# Neural-network predictions for known or invented materials

When the Mg_Cu defect in Cu2Mo3O8 (space group P63mc) (at the defect's most favorable μ limit) is calculated with ML-r2SCAN with HSE06 band edges (remark: further charges may be stable), the formation energy with Fermi level in mid gap is 0.52 eV.

We ran ML-r2SCAN+rVV10 with HSE06 band edges on NaScO2(0001) grown on KPrS2(0001) (remark: 4f levels left out) and found that its valence offset (film less substrate) is -0.46 eV.

When Si0.68Sc0.19Al0.13OxNy glass (N/(N+O) = 0.07) is calculated with an ML model of a learned potential, the density is 2.57 g/cm³.

We ran ML-r2SCAN with HSE06 band edges on the La_Ba defect in norsethite BaMg(CO3)2 (space group R-3c) (remark: further charges may be stable) and found that its transition level above valence band (+1/0) is 4.85 eV.

We ran ML-r2SCAN+rVV10 on RbGeBr3 (space group R3c) and found that its mean electron mass is 0.43 electron masses.

When ThAlTc4 (space group F-43m) is calculated with ML-r2SCAN meta-GGA, the energy of formation is -0.14 eV per atom.

When K2Sn2Se3 (space group C222) is calculated with ML-r2SCAN and PBEsol+U, the electronic permittivity is 7.60.

When HfNb2Co9 (space group R-3m) is calculated with ML-r2SCAN meta-GGA, the bulk modulus is 193 GPa.

When Li3NiSn (space group R3m) is calculated with ML-r2SCAN meta-GGA, the bulk modulus is 50.1 GPa.

When Pr8In4IrRh3 (space group P3m1) is calculated with ML-r2SCAN meta-GGA, the energy of formation is -0.66 eV per atom.

We ran ML-r2SCAN meta-GGA on Sr3Nb4O8Te (space group C2/m) and found that its energy of formation is -2.72 eV per atom.

We ran ML-r2SCAN+rVV10 on Ga17Te3As3P12 (space group Amm2) (at 300 K) and found that its isotopically pure lattice thermal conductivity is 19.7 W/(m K).

When Sr4As2O (space group P-1) is calculated with ML-r2SCAN meta-GGA, the hole mass is 1.10 m_e.

We ran ML-HSE06 hybrid DFT on La6Cd2SbAu2Se9 (space group R-3) and found that its estimated band gap is 0.17 eV.

When the (101) ZrTi3Zn surface (space group Cmcm) is calculated with ML-r2SCAN meta-GGA, the work function is 3.77 eV.

When Sr4Mn3O3(TiO3)3(CO3) (space group P63) is calculated with ML-HSE06 hybrid DFT, the electronic permittivity is 4.36.

We ran ML-r2SCAN meta-GGA on the (103) surface of TlCu4Al3 (space group P4/mmm) and found that its work function is 4.31 eV.

We ran ML-r2SCAN meta-GGA on Sc5Ir19Zn12 (space group P-62m) and found that its energy of formation is -0.45 eV per atom.

We ran ML-r2SCAN+rVV10 with HSE06 band edges on the rhombohedral trifluoride-type AlF3(01−12)/Na(110) interface and found that its electron barrier is 1.70 eV.

We ran ML-r2SCAN meta-GGA on the (31-1) surface of K3Bi2V3O12 (space group C2/c) and found that its surface energy is 0.43 J/m².

When SrFe(CO3)2 (space group P-1) is calculated with ML-HSE06 hybrid DFT, the electronic permittivity is 2.82.

We ran ML-DFT (PBEsol) on Dy2NB2 (space group P-3m1) and found that its bulk modulus is 148 GPa.

We ran ML-r2SCAN meta-GGA on non-crystalline B14La8W39Zr39 (remark: a learned potential made the glass) and found that its density is 10.41 g/cm³.

When Hf0.78Al0.16Zr0.06OxNy glass (N/(N+O) = 0.22) is calculated with ML-r2SCAN+rVV10 (remark: a learned potential made the glass), the density is 8.75 g/cm³.

We ran ML-r2SCAN+rVV10 with HSE06 band edges on SrTiO3(100) grown on YScO3(100), coincidence cell 3 and found that its valence offset (film less substrate) is 0.18 eV.

We ran ML-r2SCAN+U and HSE06 on CaTiO3 (space group P222) and found that its static permittivity is 99.

We ran ML-r2SCAN+D3 on Bi22Ge38Se21Si19 glass (remark: a learned potential made the glass) and found that its formation energy is -0.07 eV/atom.

When Nb0.58Ta0.25K0.17O2.16 glass is calculated with ML-r2SCAN+rVV10 (remark: a learned potential made the glass), the Young's modulus is 59 GPa.

We ran ML-r2SCAN meta-GGA on CdAl3Sb5 (space group I41/a) and found that its electronic permittivity by r2SCAN is 13.9.

We ran ML-r2SCAN+rVV10 on La0.47Zr0.31Hf0.16Ti0.06O1.765 glass (remark: a learned potential made the glass) and found that its density is 6.38 g/cm³.

We ran ML-r2SCAN meta-GGA on La4IrCu2Si3HI (space group P3m1) and found that its shear modulus is 34.8 GPa.

We ran ML-r2SCAN with HSE06 band edges on Os on B's site in Sr2CaBN3 (space group P4/mmm) (in the growth that favours it most) (remark: further charges may be stable) and found that its formation energy with Fermi level in mid gap is 2.65 eV.